Properties predicted by machine learning for possibly hypothetical materials

| Formula | Space group | Functional | Spin-splitting parameter α of the valence band [eV Å] |
|---|---|---|---|
| monoclinic ordered Cs$_{0.5}$Rb$_{0.5}$SnI$_{3}$ | P2$_{1}$/m, no. 11 | ML-r²SCAN+SOC | 0.0000 |
| Ni6GeO8 | P2 | ML-r²SCAN+SOC | 0.0678 |
| trigonal CaSnF$_{6}$ | P312, no. 149 | ML-r²SCAN+SOC | 0.0731 |
| triclinic BaHg$_{2}$SiSe$_{3}$S | P1, no. 1 | ML-r²SCAN+SOC | 0.2524 |
| rhombohedral Tl$_{2}$ZnCu$_{2}$F$_{8}$ | R$\bar{3}$m, no. 166 | ML-r²SCAN+SOC | 0.0000 |
| Ba2ZrF8 | C2/m | ML-r²SCAN+SOC | 0.0000 |
| Zn2ScSb(OH)12 | P-3 | ML-r²SCAN+SOC | 0.0000 |
| orthorhombic Y$_{3}$Nb$_{2}$AsS$_{4}$O$_{8}$ | Pnna, no. 52 | ML-r²SCAN+SOC | 0.0000 |
| monoclinic Sr$_{4}$Nb$_{2}$O$_{9}$ | P2$_{1}$/c, no. 14 | ML-r²SCAN+SOC | 0.0000 |
| orthorhombic Sr$_{7}$Y$_{7}$B$_{7}$WO$_{31}$ | Fmm2, no. 42 | ML-r²SCAN+SOC | 0.0621 |
| tetragonal ordered BeSn$_{0.5}$Si$_{0.5}$N$_{2}$ | P$\bar{4}$, no. 81 | ML-r²SCAN+SOC | 0.0768 |
| Ca3MgSi2O8 | P-3m1 | ML-r²SCAN+SOC | 0.0000 |
| Tl5Ga3Se7 | C2/m | ML-r²SCAN+SOC | 0.0000 |
| C13H20O7 | P21 | ML-r²SCAN+SOC | 0.0024 |
| tetragonal CdTl$_{2}$F$_{4}$ | I4/mmm, no. 139 | ML-r²SCAN+SOC | 0.0000 |
| Cs2PdI6 | Fm-3m | ML-r²SCAN+SOC | 0.0000 |
| BeTc2Sb2O2F22 | C2/m | ML-r²SCAN+SOC | 0.0000 |
| rhombohedral ZnZrF$_{6}$ | R$\bar{3}$, no. 148 | ML-r²SCAN+SOC | 0.0000 |
| AcThO2N | P-3m1 | ML-r²SCAN+SOC | 0.0000 |
| orthorhombic La$_{3}$VSi$_{3}$Ag$_{3}$O$_{13}$ | Pnma, no. 62 | ML-r²SCAN+SOC | 0.0000 |
| monoclinic Sn$_{6}$TaOF$_{15}$ | Cc, no. 9 | ML-r²SCAN+SOC | 0.0714 |
| Ra2PbCeO6 | R-3 | ML-r²SCAN+SOC | 0.0000 |
| KNbOBr2Cl2 | C2 | ML-r²SCAN+SOC | 0.2615 |
| monoclinic CsP$_{2}$AtO$_{8}$ | C2/m, no. 12 | ML-r²SCAN+SOC | 0.0000 |
| monoclinic Hg$_{4}$RhF$_{7}$ | C2/m, no. 12 | ML-r²SCAN+SOC | 0.0000 |
| K₅RbBr₆ | No. 12 | ML-r²SCAN+SOC | 0.0000 |
| cubic SrPbF$_{6}$ | Fm$\bar{3}$m, no. 225 | ML-r²SCAN+SOC | 0.0000 |
| trigonal Zn$_{3}$CaSi$_{2}$O$_{8}$ | P$\bar{3}$m1, no. 164 | ML-r²SCAN+SOC | 0.0000 |
| orthorhombic CaLa$_{2}$O$_{4}$ | Pnma, no. 62 | ML-r²SCAN+SOC | 0.0000 |
| triclinic Ca$_{4}$RuN$_{4}$ | P$\bar{1}$, no. 2 | ML-r²SCAN+SOC | 0.0000 |
| triclinic C$_{12}$H$_{21}$BrSe$_{3}$ | P$\bar{1}$, no. 2 | ML-r²SCAN+SOC | 0.0000 |
| triclinic K$_{4}$Sn$_{4}$(Y$_{2}$O$_{4}$)$_{3}$F$_{6}$ | P$\bar{1}$, no. 2 | ML-r²SCAN+SOC | 0.0000 |